A fitted model's guesses for possibly hypothetical materials (not calculations).

ML-HSE06 run on Li7Mg2Zn2CuO8 (space group Pm) finished: high-frequency relative permittivity = 3.29
ML-HSE06 run on Sr4La7As3O19 (space group P-1) finished: high-frequency relative permittivity = 3.77